Machine-learning estimates, not calculations

formula, space group, case, functional, remark, result
wurtzite gallium nitride, P63mc, P replacing N neighboring Si replacing N (P_N–Si_N), ML-DFT-HSE06, -, binding energy for (P_N–Si_N)^{•••} formed from P_N^{×} + Si_N^{•••} (energy released on pairing) 1.33 eV
wurtzite AlN, P63mc, As on N's site next to In on Al's site, ML-DFT-HSE06, -, binding energy for Fermi level at the conduction band minimum (energy released on pairing) -0.07 eV
monoclinic hafnium oxide, P21/c, Li replacing Hf neighboring Sc replacing Hf (Li_Hf–Sc_Hf), ML-DFT-HSE06, shallow levels aren't counted, (+1/0) thermodynamic transition level above the valence band edge 0.58 eV
antiferrodistortive strontium titanate, -, Lu replacing Sr neighboring the C interstitial (Lu_Sr–C_i), estimated DFT-HSE06, -, binding energy for (Lu_Sr–C_i)^{••} formed from Lu_Sr^{•} + C_i^{•} (energy released on pairing) 0.24 eV